Q: What does ML-r²SCAN give for CoCu3Ge2 [Pmn21]?
A: The bulk modulus is 136 GPa.

Task: estimate the ML-r2SCAN+rVV10 with HSE06 band edges result for ML GeS/NbN (100) (remark: this method failed a lab check).
Answer: Schottky barrier Φ_n 0.57 eV

Task: estimate the ML-GGA-PBEsol result for CaLaP [P1].
Answer: electrical resistivity at 300 K 151 uOhm cm

Q: What does ML-r²SCAN give for Zr2PdPt [Cmce]?
A: The bulk modulus is 159 GPa.

Task: estimate the ML-r²SCAN result for AgCuGa2Se4 [I-4].
Answer: predicted electronic band gap 0.54 eV

Task: estimate the ML-r2SCAN with HSE06 band edges result for C on As's site in ZnAs2 [P21/c] (in the growth that favours it most) (remark: further charges may be stable).
Answer: formation energy (E_F = E_g/2) 2.24 eV

Q: What does ML-r²SCAN give for YHf3N5 [R3]?
A: The hole effective mass is 1.08 m_e.

Task: estimate the ML-HSE result for Si-Mg-W-O glass (cation ratio Si:Mg:W = 79:11:10) (remark: a learned potential made the glass).
Answer: predicted electronic gap counting tail states 4.60 eV

Task: estimate the ML-r²SCAN result for La4PdGe [Pmmn].
Answer: E_form -0.62 eV/atom

Task: estimate the ML-r2SCAN with hybrid band edges result for the 4H-SiC/SmLaO3 interface (remark: a learned potential made the glass; this method failed a lab check; 4f levels left out).
Answer: CBO (SmLaO3 relative to 4H-SiC) -0.14 eV

Q: What does an ML model of a dielectric-dependent hybrid+SOC give for β-In0.25Al0.75GaO3/β-Ga1.5In0.5O3, pseudomorphic on β-Al1.5Ga0.5O3(001) (remark: this method failed a lab check)?
A: The CBO (β-In0.5Ga1.5O3 relative to β-Al0.75In0.25GaO3) is -0.89 eV.

Q: What does ML-r²SCAN give for Fe2Ni3Ir5 [C2/m]?
A: The unscreened plasma frequency is 3.19 eV.

Q: What does ML-r2SCAN+rVV10 give for amorphous In75Sn17Zn8 oxide (remark: a learned potential made the glass)?
A: The Young's modulus of elasticity is 111 GPa.

Task: estimate the ML-r²SCAN result for Si27.8Sr13.1O40.2N18.9 glass (remark: a learned potential made the glass).
Answer: form. energy -2.43 eV/atom

Q: What does an ML model of a dielectric-dependent hybrid+SOC give for NaNbO3/PbZrO3, pseudomorphic on SrTiO3(001) (remark: this method failed a lab check)?
A: The CBO (PbZrO3 relative to NaNbO3) is 0.74 eV.

Task: estimate the ML-r²SCAN result for amorphous SiO2/HfO2 with a mixed-oxide dipole layer (50% Po, 50% Ti) (remark: a learned potential made the glass; this method failed a lab check; the HfO2 is largely crystalline).
Answer: ΔV_th -0.741 V